formula, symmetry, case, functional, remark, result
P-3m1 MgI2(0001) on F-43m SiC(100), -, -, ML-r²SCAN+rVV10 with HSE06 band edges, -, valence band offset of MgI2 with respect to SiC -0.90 eV
"a-SiO2–Na2O–B2O3 (63 mol% SiO2, 31.5 mol% Na2O, 5.5 mol% B2O3)", -, -, ML-r²SCAN+rVV10, a learned potential made the glass, ΔE_form -2.67 eV atom⁻¹
rhombohedral Cs2RbH3Br3Cl3, "R32, no. 155", -, ML-HSE, -, estimated band gap 5.88 eV
fcc Au, -, Rh in dilute solid solution, ML-r²SCAN, -, ΔH_sol (elemental solute reference) 0.53 eV
orthorhombic YSi (010) contact on SiO2 (100) (I-42d), -, -, ML-r²SCAN+rVV10 with HSE06 band edges, this method failed a lab check, electron Schottky barrier 2.51 eV
cubic YPt3 (111)/rhombohedral Sb2Te3 (0001) stack, -, -, ML-r²SCAN+rVV10, this method failed a lab check, W_sep 1.46 J/m^2
LaPd3 contact to AlGaAs2 (110), -, -, ML-r²SCAN with HSE06 band edges, this method failed a lab check, electron Schottky barrier 0.97 eV
Hf4CS3, Pm-3m, "neutral Hf vacancy, Hf-rich", ML-r²SCAN, -, defect formation energy 0.12 eV
TiAl contact to AlP (001), -, -, ML-r²SCAN, -, interfacial energy 0.56 J/m^2
Hf2Ga2N, C2/m, -, ML-r²SCAN, -, B_0 143 GPa
monoclinic Cu2GeS3(11-1) slab, "C2/m, no. 12", -, ML-r²SCAN, -, valence band maximum below the vacuum level 5.22 eV
orthorhombic Mn5Cu(010) slab, "Cmmm, no. 65", -, ML-r²SCAN, -, N adsorption energy (r2SCAN) -1.87 eV
Fr2KInF6, Fm-3m, -, ML-r²SCAN, -, electron effective mass m* 0.47 mₑ
rhombohedral Dy2SnS5, "R-3, no. 148", "paired S-on-Dy and Dy-on-S antisites, charge: 0", ML-r²SCAN+rVV10, -, E_f (close antisite pair) 4.41 eV
bilayer of CdAl2S4, -, -, ML-r²SCAN+rVV10, this method failed a lab check, work of separation W_sep 0.307 J/m^2
amorphous SiO2/HfO2 stack with an oxide layer whose cations are 50% dysprosium and 50% gadolinium, -, -, ML-r²SCAN, a learned potential made the glass; this method failed a lab check; the HfO2 is largely crystalline, shift in threshold voltage -0.416 V